Properties predicted by machine learning (not calculations)

Crystal & Symmetry & Method & Result \\
\hline
Ga3VO6 & P-1 & ML-r²SCAN & mean linear thermal expansion at 300 K 6 ppm/K \\
Na4SrHf6S13 & P2_13 & ML-r2SCAN, quasi-harmonic to first order & mean linear thermal expansion at 300 K by r2SCAN 15 10⁻⁶/K \\
Rh5B3 & I4/mcm & ML-r²SCAN & mean linear thermal expansion at 300 K 8 ppm/K \\
La6Sc8O21 & C2/m & ML-r2SCAN, quasi-harmonic to first order & mean linear thermal expansion at 300 K by r2SCAN 9 10⁻⁶/K \\
CuAlS2 & I-42d & ML-r2SCAN+rVV10 & mean linear thermal expansion at 300 K 8 ppm/K \\
BeZrN2 & I4_1/amd & ML-r2SCAN, quasi-harmonic to first order & mean linear thermal expansion at 300 K by r2SCAN 10 10⁻⁶/K \\
K2Ba2Zr6Sn2O17 & P2_1/c & ML-r²SCAN & mean linear thermal expansion at 300 K 8 ppm/K \\
MgBO3 & P2_1/c & ML-r2SCAN, quasi-harmonic to first order & mean linear thermal expansion at 300 K by r2SCAN 6 10⁻⁶/K \\
Sr2Zr3O8 & C2/m & ML-r2SCAN, quasi-harmonic to first order & mean linear thermal expansion at 300 K by r2SCAN 7 10⁻⁶/K \\
silver iron disulfide & Pna2_1 & ML-r2SCAN+rVV10, quasi-harmonic to first order & mean linear thermal expansion at 300 K by r2SCAN 5 10⁻⁶/K \\
Mn2Al3 & P4_132 & ML-r²SCAN & mean linear thermal expansion at 300 K 17 ppm/K \\
Mg3Cr2O9 & P21/m & ML-r2SCAN, quasi-harmonic to first order & mean linear thermal expansion at 300 K by r2SCAN 12 10⁻⁶/K \\